Neural-network predictions for real and hypothetical materials (not first-principles results)

Formula, Symmetry, Method, Remark, Predicted band gap E_g [eV]
GeZnO2, Ima2, ML-HSE06, -, 3.28
Mn2SiO4, "I-42d, #122", ML-HSE06 with spin-orbit coupling, -, 4.04
ordered Mg0.5Cd0.5S, "R3m, #160", ML-HSE06, -, 2.95
copper titanium fluoride (Cu3TiF8), "P1, #1", ML-HSE06, -, 0.14
Sr4PSe2, Cmcm, ML-HSE06, -, 0.00
ordered Hf0.75Ti0.25O2, "P21/c, #14", ML-HSE06, -, 4.68
Sr3Zr2H2O6, "R-3m, #166", ML-HSE06, -, 4.29
Ag2InAlS2Se2, P312, an ML model of an optimally tuned hybrid with spin-orbit coupling, -, 2.02
magnesium manganese tungsten oxide (Mg2MnWO6), "P21/c, #14", ML-HSE06, -, 2.81
potassium magnesium bromide (KMgBr3), "Cmcm, #63", ML-HSE06, -, 5.15
BaSr4BiPdAu, "R-3m, #166", ML-HSE06, -, 0.00
cesium sodium niobium sulfide (CsNa2NbS4), "I-42m, #121", ML-HSE06, -, 3.18
ordered Al0.25Ga0.75BiTe3, "C2/m, #12", ML-HSE06, -, 0.91
intermetallic La5BiTi4, "C2/m, #12", ML-HSE06, -, 0.00
silver magnesium thulium sulfide (AgMg2TmS4), "Cm, #8", ML-evGW0, 4f levels left out, 3.42
Na4RbReO6, C2/m, ML-HSE06, -, 3.71
holmium magnesium tungsten oxide (Ho2MgWO6), "I4/m, #87", ML-HSE06, 4f levels left out, 1.58
NiTeSe2S2, "P21, #4", ML-HSE06, -, 0.94
Ta8FeNi12Bi3, Pma2, ML-HSE06, -, 0.00
Ca4Ac2WO8F4, P-1, ML-HSE06, -, 4.84
intermetallic ZrY2, "P6222, #180", ML-HSE06, -, 0.00
Sr38SnTe7O32, Pmmm, ML-HSE06, -, 2.27
strontium lanthanum niobium oxide (Sr2LaNb2O7), "I4mm, #107", ML-HSE06, -, 0.00
indium aluminum niobium selenide (InAlNbSe5), "Amm2, #38", ML-HSE06, -, 0.41